According to ML-HSE06, La2Ni4AsP3 [P-4m2] has a predicted bandgap of 0.00 eV.
At the ML-evGW0 level, Cu3Ga3SiSe8 [P-4] shows a predicted bandgap of 1.69 eV.